Estimates, from a fitted model

ML-estimated fundamental band gap [eV]:
Tl2PbGe0.75Sn0.25S4 (Pmn21, no. 31) is 1.95
Mn0.2Cd0.8GeTl2S4 is 2.25
CdAl2GeSe6 is 2.54
LiZn4Mo3N7 is 1.44
SrHgGeS4 is 3.01
Na2GeS2Se is 2.79
EuK0.05Cu1.95O2 is 2.18
Rb4PrGd3S8 is 3.65